Rough figures, taken from calculations and perturbed at random.

[approximate r²SCAN] The migration barrier (within the (0 0 1) plane) for Fe migration by the vacancy mechanism in AlN (P63mc, wurtzite, on Al's site, paired with a vacancy of Al, charge -3, unpaired electrons: 5) is about 2.15 eV.
For the Te–vacancy pair moving on the Si sublattice in 3C-silicon carbide (1+ charge state, unpaired electrons: 1), the migration barrier (in all three dimensions) expected from approximate HSE is about 7.0 eV.
Here the migration barrier (along [0 1 0]) for Br interstitial migration in θ-alumina (1- charge state) (remark: In r2SCAN a form with the displaced host atom further from the guest, or the host further rearranged, lies up to 0.5 eV below the lowest compact form) is given by approximate HSE as about 1.36 eV.
The approximate HSE data give the migration barrier (in all three dimensions) for W interstitial migration in zincblende zinc sulfide (neutral charge state) (remark: The program warned of excitonic_instability at the lowest form or on the highest hop, so an electronic state may not be the lowest; At the highest saddle the closed shell isn't the lowest electronic state; If the spin changes on the way, to 4 unpaired electrons, the barrier in r2SCAN could be as low as 0.61 eV; If the spin changes on the way, to 4 unpaired electrons, the barrier in HSE06 could be as low as 0.64 eV; If the spin changes on the way, to 2 unpaired electrons, the barrier in r2SCAN in the smaller cell could be as low as 0.98 eV) as 1.78 eV.
Applied to Li interstitial migration in rutile tin dioxide (1+ charge state), approximate HSE gives the migration barrier (along [0 0 1]) as 0.2 eV.
System: the Ge–vacancy pair moving on the Al sublattice in aluminum nitride (2- charge state); functional: approximate r²SCAN; migration barrier (within the (0 0 1) plane): about 2.3 eV.
For Br interstitial migration in aluminum nitride (1+ charge state) (remark: In r2SCAN another form that isn't compact lies up to 0.2 eV below the one that the barrier counts from), approximate HSE gives the migration barrier (in all three dimensions) as about 1.1 eV.
The migration barrier (along [0 0 1]) for Cu interstitial migration in polar orthorhombic hafnium oxide (1+ charge state), according to approximate r²SCAN, is 1.18 eV.
The entry for La interstitial migration in anatase titanium dioxide (3+ charge state) records the approximate HSE migration barrier (within the (0 0 1) plane) as 2.1 eV.
The migration barrier (in all three dimensions) for Mo migration by the interstitial mechanism in CdTe (F-43m, zinc-blende, charge +1, unpaired electrons: 5), according to approximate r²SCAN, is about 0.04 eV.
The predicted migration barrier (within the (0 0 1) plane) for Na migration by the interstitial mechanism in ZnO (P63mc, wurtzite, charge +1), using approximate r²SCAN, is 0.71 eV.
Modelling C interstitial migration in bixbyite scandium oxide (4+ charge state) with approximate HSE, one finds that the migration barrier (in all three dimensions) is 1.92 eV.
Note that the approximate r²SCAN migration barrier (in all three dimensions) for vanadium migration by the vacancy mechanism in Rh (Fm-3m, fcc, on Rh's site, paired with a vacancy of Rh) is 1.14 eV.
The approximate r²SCAN prediction for the migration barrier (in all three dimensions) of N interstitial migration in cuprite cuprous oxide (1- charge state) (remark: At the lowest form the closed shell isn't the lowest electronic state; In HSE06 the form with 2 unpaired electrons is 0.26 eV lower, and its own barrier is 1.32 eV) is 1.23 eV.
